Learned estimates of DFT results for possibly hypothetical materials (not first-principles results).

Compound; Space group; Case; Theory; Remark; Result
Zr7SnSbC6; P-43m; -; ML-r2SCAN; -; predicted band-gap energy 0.0 eV
Cu11Fe2Sr2; P321; -; ML-PBEsol; -; modulus of rigidity (G) 37 GPa
Rh3Ga7In4Mg2; Cmce; -; ML-r2SCAN; -; predicted band-gap energy 0.0 eV
amorphous Si43In13Se44; -; -; ML-r2SCAN+rVV10; a learned potential made the glass; elastic modulus 39 GPa
MoS2 monolayer in contact with Y(10-10); -; -; ML-r2SCAN+rVV10; -; ideal work of separation (unrelaxed) 2.3 J/m²
W; Im-3m; dilute Sc solute; ML-r2SCAN; -; impurity solution energy relative to its pure element 0.2 eV
Ag5Mg4; P6_3/mcm; -; ML-r2SCAN; -; predicted band-gap energy 0.0 eV
Si/Si heterostructure, (110) orientation, at the in-plane lattice constant of Si; -; -; ML-HSE06 + spin-orbit coupling; this method failed a lab check; VBM of the first layer relative to the second layer 0.0 eV
ReCrBaO6; P312; -; ML-r2SCAN+U; without LO-TO splitting; top zone-centre optical mode 785 cm-1
AlInP2; R3m; (11-20) slab; ML-r2SCAN; -; ionization potential (IP) 5.7 eV
CaBaSi2O6; C2/c; one calcium and one silicon atom with their lattice sites swapped, charge: 0; ML-r2SCAN; -; antisite pair formation energy (nearby sites) 4.4 eV
Mg6Se7; P-3m1; temp. 300 K; ML-r2SCAN; -; phonon thermal conductivity of the isotopically pure crystal 2.2 W/mK
Ga5Zn3Mn3La3Se15; P-1; -; ML-r2SCAN; -; m_h* 1.6 m_e
Hf2Si(211)/PtSe2(0001) junction; -; -; ML-r2SCAN+rVV10; this method failed a lab check; ideal work of separation (W_sep) 1.7 J/m²
2L-Th3IrGe8; -; -; ML-r2SCAN+rVV10; this method failed a lab check; work of adhesion (W_ad) 0.39 J/m²
Fm-3m Ir(100) on Pnma GeS(100); -; -; ML-r2SCAN+rVV10; this method failed a lab check; ideal work of separation (W_sep) 2.5 J/m²
Co(0001) on Zr-ended SrZrO3(010) (orthorhombic perovskite structure); -; -; ML-r2SCAN+rVV10; this method failed a lab check; separation work 1.5 J/m²
amorphous (Y2O3)0.653(TiO2)0.347; -; -; ML-r2SCAN+rVV10; a learned potential made the glass; formation energy relative to the pure elements -3.8 eV/atom
Pt(001)/sinoite-structured Si2N2O(010); -; -; ML-r2SCAN+rVV10 with HSE06 band edges; -; n-type Schottky barrier height 4.6 eV
Zn7Mg4Sc; Pmc2_1; -; ML-r2SCAN; -; modulus of rigidity (G) 32 GPa
SnZn3PN5; R32; (10-14) slab; ML-r2SCAN; -; ionization potential (IP) 4.8 eV
GaS monolayer in contact with Pd(110); -; -; ML-r2SCAN+rVV10 with HSE06 band edges; this method failed a lab check; n-type Schottky barrier height 1.1 eV
Fr3GeSe3; C2/c; (010) slab; an ML model of the study of adsorption in HSE06 (starting from r2SCAN's structures); -; HSE06 adsorption energy of F 0.0 eV
ZnCo2Ba; C2/m; -; ML-r2SCAN; -; enthalpy of formation 0.0 eV/atom